In Sr(ScTe2)2 [Fd-3m], ML-estimated band gap energy is 1.23 electronvolts.
In Rb0.75K0.25Cl [Fm-3m], ML-estimated band gap energy is 8.21 electronvolts.
In PrRhS3, ML-estimated band gap energy is 0.50 electronvolts.
In Bi0.91Sb1.09Te2S, ML-estimated band gap energy is 0.17 electronvolts.
In BaPbSe3, ML-estimated band gap energy is 1.17 electronvolts.
In In0.83Ga0.17CuSe2 [I-42d], ML-estimated band gap energy is 0.93 electronvolts.
In CdSbSe3, ML-estimated band gap energy is 2.51 electronvolts.
In Na3Mg(BO2)5, ML-estimated band gap energy is 4.82 electronvolts.
In K4Cd0.95Zn0.05As2, ML-estimated band gap energy is 1.15 electronvolts.
In Nd2O5, ML-estimated band gap energy is 3.64 electronvolts.
In Mg4Ti4ZnGe2O17, ML-estimated band gap energy is 3.54 electronvolts.
In AgBiO2, ML-estimated band gap energy is 1.71 electronvolts.
In GdOI, ML-estimated band gap energy is 4.45 electronvolts.
In Fe(NZrS)2, ML-estimated band gap energy is 1.32 electronvolts.
In PRuO, ML-estimated band gap energy is 1.50 electronvolts.
In BaAgBTe3 [P21/c], ML-estimated band gap energy is 2.11 electronvolts.